Rough figures, taken from calculations and perturbed at random

| Formula | Symmetry | Case | Functional | Remark | Result |
|---|---|---|---|---|---|
| α-quartz silicon dioxide | No. 154 | C-S pair (C_Si–S_O) | approximate DFT-HSE06 | C_Si–S_O can rearrange into a lower defect | (0/-1) defect level below the bottom of the conduction band 0.61 eV |
| monoclinic zirconium oxide | No. 14 | Ca-Y pair (Ca_Zr–Y_Zr) | approximate DFT-HSE06 | the host may rearrange around Ca_Zr–Y_Zr(-1) | (-1/-3) defect level below the bottom of the conduction band 4.13 eV |